Crystal  Symmetry  Functional  ωLO,max [cm⁻¹]
rhombohedral potassium copper bromide K₄CuBr₆  R-3c  ML-r2SCAN+rVV10 and r2SCAN  196
monoclinic magnesium scandium tantalum oxide Mg₂ScTaO₆  P2₁/c  ML-r2SCAN  799
triclinic KDy(SO₄)₂  P-1  ML-r2SCAN  1282
monoclinic barium strontium cadmium telluride Ba₂Sr₃CdTe₆  C2/m  ML-r2SCAN and r2SCAN+rVV10  159